Rough figures, taken from calculations and perturbed at random

The titanium-silicon pair (TiHf–SiHf) in polar orthorhombic hafnium oxide (space group Pca21, no. 29) was studied in approximate HSE06 (remark: the host may rearrange around Si_Hf–Ti_Hf(+2)), where its charge-state transition level (+2/+1) under the CBM equals 5.27 eV.